ML-r2SCAN+rVV10 predicts that rhombohedral In5Sr2Ba5(0001) surface in R-3m has a workfunction of 2.4 eV.

ML-r²SCAN gives tetragonal Ta2YGe2(001) surface in I4/mmm a workfunction of 2.7 eV.

ML-r²SCAN predicts that trigonal IrCs2N2(21-30) surface in P-3m1 has a workfunction of 1.7 eV.

ML-r²SCAN predicts that the (20-1) surface of Sc4Ti8AgIr7 in Cm has a workfunction of 3.6 eV.